Surrogate-model predictions

{"formula": "CuAu3(110) on a cubic CdS(110) substrate", "xc": "surrogate r2SCAN+rVV10", "remark": "this method failed a lab check: work of separation", "interfacial work of separation [J/m^2]": 1.34}
{"formula": "Co(0001) on SiC(10−10) (4H structure)", "xc": "surrogate r2SCAN+rVV10", "remark": "this method failed its lab check", "interfacial work of separation [J/m^2]": 3.33}
{"formula": "OsP2(001) on a MgAl2O4(111) substrate", "xc": "surrogate r2SCAN+rVV10", "interfacial work of separation [J/m^2]": 2}
{"formula": "Os(0001) coating on Ta2B(101)", "xc": "surrogate r2SCAN+rVV10", "remark": "this method has passed no lab check, and failed one on pairs that react", "interfacial work of separation [J/m^2]": 5.32}
{"formula": "ScS(100) on a ScF3(100) substrate", "xc": "surrogate r2SCAN+rVV10", "remark": "this method failed a lab check: work of separation", "interfacial work of separation [J/m^2]": 0.51}
{"formula": "VH2(111) on an YGa2(10-11) substrate", "xc": "surrogate r2SCAN+rVV10", "interfacial work of separation [J/m^2]": 1.89}
{"formula": "LaMg3(110) on a Na2PtO2(011) substrate", "xc": "surrogate r2SCAN+rVV10", "remark": "this method failed a lab check: work of separation", "interfacial work of separation [J/m^2]": 1.01}
{"formula": "Cu(110) on a K2Pt(111) substrate", "xc": "surrogate r2SCAN+rVV10", "remark": "this method failed a lab check: work of separation", "interfacial work of separation [J/m^2]": 1.48}
{"formula": "TiAl3(101) on a hexagonal Co(10-10) substrate", "xc": "surrogate r2SCAN+rVV10", "interfacial work of separation [J/m^2]": 3.73}
{"formula": "P-3m1 SrZn2P2(0001) on Pnma MoO3(100)", "xc": "surrogate r2SCAN+rVV10", "interfacial work of separation [J/m^2]": 0.6}
{"formula": "Pnma NiGe(101) on Pnma Ir2Si(010)", "xc": "surrogate r2SCAN+rVV10", "interfacial work of separation [J/m^2]": 3.61}
{"formula": "ScPO4(100) on a TeO2(110) substrate", "xc": "surrogate r2SCAN+rVV10", "interfacial work of separation [J/m^2]": 0.61}
{"formula": "Pt2Si(101) on a Ta2Si(211) substrate", "xc": "surrogate r2SCAN+rVV10", "interfacial work of separation [J/m^2]": 3.64}
{"formula": "HoMg(110) on a Ni3N(11-21) substrate", "xc": "surrogate r2SCAN+rVV10", "interfacial work of separation [J/m^2]": 3.68}
{"formula": "R-3c LaAlO3(11-20) on Pmc21 AlGaN2(100) [wurtzite (11-20)]", "xc": "surrogate r2SCAN+rVV10", "interfacial work of separation [J/m^2]": 2.24}
{"formula": "Y2Ti2O7(100) on a CaWO4(001) substrate", "xc": "surrogate r2SCAN+rVV10", "interfacial work of separation [J/m^2]": 1.32}
{"formula": "YGe3(010) on a Bi2GeO5(100) substrate", "xc": "surrogate r2SCAN+rVV10", "remark": "this method failed a lab check: work of separation", "interfacial work of separation [J/m^2]": 3.16}
{"formula": "SrTa4O11(10-12) on a CsICl2(01-12) substrate", "xc": "surrogate r2SCAN+rVV10", "interfacial work of separation [J/m^2]": 0.53}
{"formula": "Im-3m Cs(100) on C2/m TiO(20-1)", "xc": "surrogate r2SCAN+rVV10", "interfacial work of separation [J/m^2]": 0.63}
{"formula": "TiAl(101) coating on α-silicon nitride-structured Si3N4(0001)", "xc": "surrogate r2SCAN+rVV10", "remark": "this method failed its lab check", "interfacial work of separation [J/m^2]": 2.88}
{"formula": "P63/mmc Mg(10-11) on Cmcm YGe3(001)", "xc": "surrogate r2SCAN+rVV10", "interfacial work of separation [J/m^2]": 1.57}
{"formula": "ZnAs2(100) on a Sr3Ti2O7(001) substrate", "xc": "surrogate r2SCAN+rVV10", "interfacial work of separation [J/m^2]": 0.49}
{"formula": "HfB2(10-11) on a Mg2Si(111) substrate", "xc": "surrogate r2SCAN+rVV10", "remark": "this method failed a lab check: work of separation", "interfacial work of separation [J/m^2]": 1.57}
{"formula": "ZnGeAs2(110) on a HgCdTe2(100) [zincblende (110)] substrate", "xc": "surrogate r2SCAN+rVV10", "interfacial work of separation [J/m^2]": 0.55}